# Output of a DFT surrogate for real and hypothetical materials

a-Ge4Te61Se35 (at.%) was studied in ML-r²SCAN+rVV10 (remark: a learned potential made the glass), where its Young's modulus equals 17.4 GPa.

Within ML-r²SCAN+rVV10, amorphous Hf51Al44Zr5 oxide (remark: a learned potential made the glass) is found to have a Young's modulus of 155 GPa.